Estimates, from a fitted model

For each compound: ML-estimated static dielectric constant ε_s; ML-estimated bulk modulus B [GPa]
Ca2MgTi2O7: 73 150
CuGe2Cl10: 4.2 10
C4ErHN5: 6.0 42
CaAl2As2O7: 7.4 62
Sr2BiV3O11: 17 77
Ba3Ta1.9Nb0.1CdO9: 42 140
Zn2O: 11 79
YNbPdO6: 18 160